| compound | functional | remark | electron barrier [eV] |
|---|---|---|---|
| Au(111) on a ZnSnF6(01-12) substrate | ML-r2SCAN+rVV10 with HSE06 band edges | this method failed a lab check | 0.2 |